Surrogate-model predictions for real and hypothetical materials:

a film of Fe(110) on N-terminated antiperovskite-type Ti₃AlN(111) was studied in ML-r2SCAN+rVV10 (remark: this method failed a lab check), where its W_sep equals 4.22 J m⁻².
a film of Ru(0001) on Mn5Si3-type Ti₅Si₃(101̄0) was studied in ML-r2SCAN+rVV10 (remark: this method failed a lab check), where its W_sep equals 5.01 J m⁻².
Within ML-r2SCAN+rVV10, a film of Au(001) on TiSi₂(010) (C54 type) (remark: this method failed a lab check) is found to have a W_sep of 2.77 J m⁻².
Within ML-r2SCAN+rVV10, a film of Ag(001) on monazite-type LaPO₄(001) (remark: this method failed a lab check) is found to have a W_sep of 0.60 J m⁻².
Within ML-r2SCAN+rVV10, a film of V(110) on aluminium diboride-type ScB₂(101̄1) (remark: this method failed a lab check) is found to have a W_sep of 4.20 J m⁻².
a film of Ta(110) on MnP-type PtSi(210) was studied in ML-r2SCAN+rVV10 (remark: this method failed a lab check), where its W_sep equals 3.89 J m⁻².
a film of Al₃Sc(111) on TaN-terminated ε-Fe2N-type Ta₂N(1̄21̄1) was studied in ML-r2SCAN+rVV10 (remark: this method failed a lab check), where its W_sep equals 3.12 J m⁻².
K(110) on BaWO4(001) (scheelite structure) was studied in ML-r2SCAN+rVV10 (remark: this method failed a lab check), where its W_sep equals 0.30 J m⁻².
Within ML-r2SCAN+rVV10, a film of Ba(110) on rock salt-type CaO(110) (remark: this method failed a lab check) is found to have a W_sep of 1.21 J m⁻².
a film of Hf(0001) on ruthenium diboride-type RuB₂(110) was studied in ML-r2SCAN+rVV10 (remark: this method failed a lab check), where its W_sep equals 5.01 J m⁻².
a film of Mo(110) on wolframite-type MgWO₄(010) was studied in ML-r2SCAN+rVV10 (remark: this method failed a lab check), where its W_sep equals 1.24 J m⁻².
Within ML-r2SCAN+rVV10, Ni(111) on Ti-ended Ti2SnC(0001) (211 MAX structure) (remark: this method failed a lab check) is found to have a W_sep of 5.26 J m⁻².
Within ML-r2SCAN+rVV10, a film of Fe(110) on TaN-terminated TaN(101̄1) (tungsten carbide type) (remark: this method failed a lab check) is found to have a W_sep of 3.84 J m⁻².
a film of Zr(0001) on molybdenum disilicide-type MoSi₂(101) was studied in ML-r2SCAN+rVV10 (remark: this method failed a lab check), where its W_sep equals 4.26 J m⁻².
Within ML-r2SCAN+rVV10, Al3Sc(111) on Ti-ended Ti5Si3(10−11) (Mn5Si3 structure) (remark: this method failed a lab check) is found to have a W_sep of 2.82 J m⁻².
Within ML-r2SCAN+rVV10, Ag(001) on B-ended MoB2(0001) (rhombohedral MoB2 structure) (remark: this method failed a lab check) is found to have a W_sep of 2.33 J m⁻².
Na(110) on NbN(110) (rock salt structure) was studied in ML-r2SCAN+rVV10 (remark: this method failed a lab check), where its W_sep equals 1.47 J m⁻².
Within ML-r2SCAN+rVV10, a film of Ni(001) on B-terminated aluminium diboride-type ZrB₂(0001) (remark: this method failed a lab check) is found to have a W_sep of 5.64 J m⁻².
a film of Ce(111) on Sr-terminated orthorhombic perovskite-type SrSnO₃(010) was studied in ML-r2SCAN+rVV10 (remark: this method failed a lab check), where its W_sep equals 1.44 J m⁻².
Pt(111) on LaInO3(010) (orthorhombic perovskite structure) was studied in ML-r2SCAN+rVV10 (remark: this method failed a lab check), where its W_sep equals 2.00 J m⁻².
a film of NiAl(110) on rock salt-type ZrN(110) was studied in ML-r2SCAN+rVV10 (remark: this method failed a lab check), where its W_sep equals 2.90 J m⁻².
Within ML-r2SCAN+rVV10, a film of Co(0001) on Ca-terminated orthorhombic perovskite-type CaSnO₃(010) (remark: this method failed a lab check) is found to have a W_sep of 1.20 J m⁻².
Within ML-r2SCAN+rVV10, a film of In(101) on α-MoB-type WB(112) (remark: this method failed a lab check) is found to have a W_sep of 1.87 J m⁻².
Within ML-r2SCAN+rVV10, Ru(0001) on W2C(111) (ζ-Fe2N structure) (remark: this method failed a lab check) is found to have a W_sep of 4.37 J m⁻².
Within ML-r2SCAN+rVV10, CuZn(110) on Mg2SiO4(100) (olivine structure) (remark: this method failed a lab check) is found to have a W_sep of 0.88 J m⁻².
Within ML-r2SCAN+rVV10, a film of CuAu(101) on Mg-terminated aluminium diboride-type MgB₂(0001) (remark: this method failed a lab check) is found to have a W_sep of 2.79 J m⁻².
a film of Al(111) on ZrO₂(1̄11) (baddeleyite type) was studied in ML-r2SCAN+rVV10 (remark: this method failed a lab check), where its W_sep equals 1.10 J m⁻².
a film of Sr(111) on C(111) (diamond type) was studied in ML-r2SCAN+rVV10 (remark: this method failed a lab check), where its W_sep equals 1.43 J m⁻².
Ag(111) on Ti-ended Ti2GaC(0001) (211 MAX structure) was studied in ML-r2SCAN+rVV10 (remark: this method failed a lab check), where its W_sep equals 3.31 J m⁻².
Within ML-r2SCAN+rVV10, a film of TiN(001) on rock salt-type SrO(001) (remark: this method failed a lab check) is found to have a W_sep of 0.68 J m⁻².
a film of Pb(001) on tugarinovite-type MoO₂(1̄01) was studied in ML-r2SCAN+rVV10 (remark: this method failed a lab check), where its W_sep equals 0.50 J m⁻².
a film of CuAu(101) on rock salt-type TiN(001) was studied in ML-r2SCAN+rVV10 (remark: this method failed a lab check), where its W_sep equals 1.78 J m⁻².